Output of a DFT surrogate (not calculations).

Compound; Space group; Case; Theory; Remark; Transition level below conduction band (0/-1) [eV]
orthorhombic AgGaS2; -; Ag(Ga); ML-HSE06 hybrid DFT; further charges may be stable; 1.70
ordered Mg0.5Zn0.5MoWN4; P2/m; N(i); ML-HSE06 hybrid DFT; further charges may be stable; 0.80